compound  symmetry  method  estimated E$_{gap}$ [eV]
CsMnTaCl$_{6}$  P312  ML-hybrid DFT (HSE06)  1.8
Ga4IrPtO10  C2/m  ML-hybrid DFT (HSE06)  1.6
Mg$_{3}$CrIn$_{30}$Ge$_{3}$N$_{38}$  I222  ML-hybrid DFT (HSE06)  1.1
C$_{4}$H$_{9}$ClN$_{2}$  C2/c  ML-hybrid DFT (HSE06)  5.9
SbB$_{2}$CO$_{6}$  P2$_{1}$/c  ML-DD-RSH-CAM with spin-orbit coupling  5.2
CsAl$_{4}$Te$_{7}$  Pmn2$_{1}$  ML-hybrid DFT (HSE06)  1.5
La2NCl2F  Ibam  ML-evGW0  4.9
GaPaCl$_{8}$  P1  ML-hybrid DFT (HSE06)  3.9
Ca2ScP  Cmcm  ML-hybrid DFT (HSE06)  0.0
Hf$_{3}$Zr$_{2}$In$_{4}$Sn$_{6}$O$_{23}$  I-4m2  ML-hybrid DFT (HSE06)  1.7
C$_{8}$H$_{16}$Bi$_{2}$O$_{12}$Se$_{2}$Cu$_{2}$  P-1  ML-hybrid DFT (HSE06)  4.1
GeC6As2H18Br4  P21/c  ML-DD-r2SCANH with spin-orbit coupling  4.5
Ga2Mn3Te3O18  R32  ML-hybrid DFT (HSE06)  3.5
Ag$_{4}$CaO$_{3}$  P2$_{1}$/c  ML-hybrid DFT (HSE06)  1.6
AlZr$_{2}$NbO$_{8}$  I-42m  ML-hybrid DFT (HSE06)  4.4
Tl$_{2}$CuCdScTe$_{4}$  R3m  ML-hybrid DFT (HSE06)  0.9